trigonal Al1 Si1 Ta1 Ti1 [#164] by ML-r2SCAN => interband ε2 (0.5 eV) 55
Nd3TmAlSi6Pd3 [R-3m] by ML-r2SCAN => interband ε2 (0.5 eV) 44.9
BaTi16ZnGa3Cu3 [Cmmm] by ML-r2SCAN => interband ε2 (0.5 eV) 62
Ba3Ti2In27Pt6Au2 [P6/mmm] by ML-r2SCAN => interband ε2 (0.5 eV) 88
hexagonal Al5 Ca1 Sr2 [#194] by ML-r2SCAN => interband ε2 (0.5 eV) 51
orthorhombic Sc1 Si1 V1 [#62] by ML-r2SCAN => interband ε2 (0.5 eV) 35.1
orthorhombic In6 La5 Mg1 [#71] by ML-r2SCAN => interband ε2 (0.5 eV) 54
Sc3Hf2ZrP6 [C2/m] by ML-r2SCAN => interband ε2 (0.5 eV) 17.5
tetragonal Ga2 La1 Pt1 Si1 [#129] by ML-r2SCAN => interband ε2 (0.5 eV) 53
NbZrCo [Imma] by ML-r2SCAN => interband ε2 (0.5 eV) 91
orthorhombic Co3 Hf3 Si2 [#63] by ML-r2SCAN => interband ε2 (0.5 eV) 60
tetragonal Ag2 Mg3 [#139] by ML-r2SCAN+rVV10 => interband ε2 (0.5 eV) 32.1